Estimates for ideal, clean interfaces

crystal & method & remark & ideal work of separation [J m-2] \\
\hline
Zr2InN(0001) [P63/mmc]/boron nitride (111)A [F-43m] & ML-r2SCAN+rVV10 & this method failed a lab check: work of separation & 4.05 \\
silicon ditelluride (10-10) [P-3m1]/titanium(0001) [P63/mmc] & ML-r2SCAN+rVV10 & - & 2.79 \\
Fm-3m DyH2(111) on R-3m LaCuO2(11-20) & ML-r2SCAN+rVV10 & this method failed a lab check: work of separation & 1.02 \\
P6/mmm BaAg5(11-21) on Fm-3m DyH2(111) & ML-r2SCAN+rVV10 & - & 1.41 \\
P4/nmm WO3(001) on P42/nmc HfO2(100) & ML-r2SCAN+rVV10 & - & 0.6 \\
titanium carbide (100) [Fm-3m]/germanium dioxide (100) [P42/mnm] & ML-r2SCAN+rVV10 & this method failed a lab check: work of separation & 0.53 \\
platinum ditelluride (0001) [P-3m1]/Hf5Al3N(0001) [P63/mcm] & ML-r2SCAN+rVV10 & - & 1.91 \\
F-43m TiNiSn(110) on Fm-3m K2Pt(110) & ML-r2SCAN+rVV10 & - & 1.7 \\